In₂Si₃ (011) (space group Cmmm)
functional: ML-r²SCAN
work function Φ: 4.35 eV

K₃O₃PS (02-21) (space group R3c)
functional: ML-r²SCAN
ionization potential (IP): 3.75 eV

orthorhombic SiS₂(110) on top of Mn₃As₄(100) [Fd-3m]
functional: ML-r2SCAN+rVV10
remark: this method failed a lab check
work of separation: 0.23 J m⁻²

amorphous SiO₂/HfO₂ with a mixed-oxide dipole layer (75% P, 25% Sc)
functional: ML-r²SCAN
remark: a learned potential made the glass; this method failed a lab check; the HfO2 is largely crystalline
threshold voltage shift: -0.395 V